Calculated results with some random noise added

formula & space group & system & theory & remark & result \\
\hline
α-quartz silica & #154 & diffusion of interstitial hydrogen, q=-1 & approximate r2SCAN meta-GGA & - & migration barrier (along [0 0 1]) 0.03 eV \\
zircon-type ZrSiO$_{4}$ & #141 & diffusion of interstitial cobalt, q=+1, unpaired electrons: 2 & approximate HSE06 hybrid DFT & By the program's test, r2SCAN's top is a crossing of two electronic states, and not a smooth saddle & migration barrier (along [0 0 1]) 0.67 eV \\
GeO2 & P42/mnm & Sb migration by the interstitial mechanism, rutile, charge +3 & approximate r2SCAN meta-GGA & - & migration barrier (in all three dimensions) 3.28 eV \\
rhombohedral lithium tantalate & #161 & diffusion of interstitial palladium, q=0 & approximate HSE06 hybrid DFT & In r2SCAN a form with the displaced host atom further from the guest, or the host further rearranged, lies up to 0.4 eV below the lowest compact form & migration barrier (within the (0 0 1) plane) 0.6 eV \\
aluminum nitride & - & diffusion of interstitial zinc, q=+2 & approximate r2SCAN meta-GGA & - & migration barrier (within the (0 0 1) plane) 0.96 eV \\
cuprite cuprous oxide & #224 & diffusion of interstitial sulfur, q=0, unpaired electrons: 2 & approximate r2SCAN meta-GGA & - & migration barrier (in all three dimensions) 0.8 eV \\
zinc blende boron nitride & #216 & diffusion of interstitial carbon, q=0 & approximate r2SCAN meta-GGA & - & migration barrier (in all three dimensions) 1.87 eV \\
4H-silicon carbide & #186 & diffusion of interstitial aluminum, q=+3 & approximate r2SCAN meta-GGA & - & migration barrier (within the (0 0 1) plane) 2.28 eV \\
corundum alumina & #167 & diffusion of interstitial antimony, q=+5 & approximate HSE06 hybrid DFT & In r2SCAN a form with the displaced host atom further from the guest, or the host further rearranged, lies up to 0.7 eV below the lowest compact form & migration barrier (in all three dimensions) 4.51 eV \\